# Predictions of a model fitted to DFT (not first-principles results)

Mo₂InCsO₈ (No. 164) by ML-r2SCAN+U (remark: without LO-TO splitting) → highest Γ-point phonon frequency 997 cm-1